- ThNBr [P4/nmm], C on N's site: ML-HSE06 (remark: further charges may be stable) (1+/0) CTL above the VBM 1.1 eV
- rhombohedral Bi2Se3 [R-3m], substitutional Br on the Se site (BrSe): ML-r²SCAN+rVV10 with HSE06 band edges (remark: further charges may be stable) (1+/0) CTL above the VBM 0.8 eV
- Tl3In2Bi3O12 [Aea2], Sn on Tl's site: ML-HSE06 (remark: further charges may be stable) (1+/0) CTL above the VBM 2.1 eV
- hexagonal Y3CuCS7 [P6_3], substitutional Zr on the Y site (ZrY): ML-r²SCAN with HSE06 band edges (remark: further charges may be stable) (1+/0) CTL above the VBM 1.9 eV